Machine-learned estimates follow: all values approximate what the named method would give, and none is a calculation or measurement. Some random noise has been added.

ML-predicted r2SCAN puts the minimum segregation energy (interface minus semiconductor interior, at the most favourable site) for Al on a host lattice site at the Si(111) face beneath a layer of Y (hcp) (remark: an idealized interface) at -1.24 eV.
ML-predicted r2SCAN predicts the segregation energy per dopant atom for the Y2Au/Ge(001) heterointerface hosting Ta at an interstitial site (remark: an idealized interface) to be about -2.67 eV.
Turning to an interface between ScNi2Ga and Si(001) containing a substitutional Te atom (remark: an idealized interface), the ML-predicted r2SCAN segregation energy (energy change on moving the dopant from inside the semiconductor to its most stable interface site) amounts to -1.06 eV.
This section concerns Sb occupying one Si site placed at the YSb-on-Si(111) interface (remark: an idealized interface), whose interfacial segregation energy (energy at the preferred interface site, taking the semiconductor interior as zero) in ML-predicted r2SCAN is -2.7 eV.
Entry for Bi on the Si sublattice at the SiGe(110) face beneath a layer of RuO2 (remark: an idealized interface): ML-predicted r2SCAN dopant segregation energy (best interface site relative to the semiconductor interior, negative if the interface is preferred) = -0.76 eV.
Question: For the Bi_Si substitutional defect at an interface site in the Gd5Si3 (relaxed from COD 1533596)/Si(111) stack (remark: an idealized interface), what is the segregation energy (dopant energy at the best interface site minus that inside the semiconductor) in ML-predicted r2SCAN? Answer: -2.27 eV.
Method: ML-predicted r2SCAN; property: bulk-to-interface transfer energy (dopant energy at the best interface site minus that in the semiconductor); structure: one W atom in an interstitial position at the interface of SiGe(110) with an overlayer of TiAl (remark: an idealized interface); value: -2.5 eV.
Entry for an interstitial Sc atom at the Si(001) face beneath a layer of EuSi2 (remark: an idealized interface): ML-predicted r2SCAN best-site segregation energy (interface minus semiconductor interior) = -2.0 eV.
Checked the ML-predicted r2SCAN segregation energy for the HfGe (FeB type)/Si(110) heterointerface hosting one Sb atom in place of a host Si atom (remark: an idealized interface) and got -1.1 eV.
The dopant segregation energy (best interface site relative to the semiconductor interior, negative if the interface is preferred) obtained with ML-predicted r2SCAN for the Zr2Si/Ge(111) interface with Ti at an interstitial site (remark: an idealized interface) is -3.0 eV.
Our ML-predicted r2SCAN estimate of the energy of segregation (dopant at the optimal interface site minus dopant in the semiconductor) for an interface between NbGe2 and Si(111) containing a single Au interstitial (remark: an idealized interface) is -2.1 eV.
Evaluating the segregation energy (energy change on moving the dopant from inside the semiconductor to its most stable interface site) for the Au interstitial at an interface site in the NbS/Si(001) stack (remark: an idealized interface) with ML-predicted r2SCAN gives -2.4 eV.
When an interstitial Al atom sitting between the TaSi2 film and the Ge(111) surface (remark: an idealized interface) is treated with ML-predicted r2SCAN, the segregation energy (negative when the best interface site is more stable than a site inside the semiconductor) is -2.79 eV.
When one H atom in an interstitial position sitting between the La (fcc) film and the Ge(111) surface (remark: an idealized interface) is treated with ML-predicted r2SCAN, the segregation energy (energy change on moving the dopant from inside the semiconductor to its most stable interface site) is -1.9 eV.
